Surrogate-model predictions (not first-principles results).

- Nb4Si4Ag5Au15 (space group P2): ML-r2SCAN plasma frequency ω_p 3.09 eV
- InₓGa₁₋ₓAs (x = 0.6875)/In₀.₆₈₇₅Al₀.₃₁₂₅As₀.₁₈₇₅Sb₀.₈₁₂₅ heterojunction, (110) orientation, at the in-plane lattice constant of In₀.₇₅Al₀.₂₅As: ML-HSE06 + SOC (remark: this method failed a lab check) conduction band lineup (second layer measured from the first layer) 0.80 eV
- Ba₈AlAu₂ (space group C2/m, No. 12): ML-r2SCAN predicted band gap E_g 0.00 eV
- NaSrBr₅ (space group Pnma, No. 62): ML-HSEsol high-frequency dielectric constant 3.81
- CsBi₂CuS₄ (space group Cmc2₁, No. 36): ML-r2SCAN and r2SCAN+rVV10 static k value 67
- B4C (space group Cm), Be on B's site: an ML model of the study of a defect (r2SCAN, against HSE06's band edges) (remark: further charges may be stable) defect formation energy at mid-gap under the most favorable growth conditions 0.46 eV
- Cu₂CdGeTe₂Se₂ (space group C2, No. 5), aluminum at the germanium position (Al(Ge)): ML-r2SCAN with HSE06 band edges (remark: further charges may be stable) (1−/0) charge transition level above the VBM 0.02 eV
- Ba2IrIn (space group Cm): ML-r2SCAN+rVV10 enthalpy of formation -0.33 eV atom⁻¹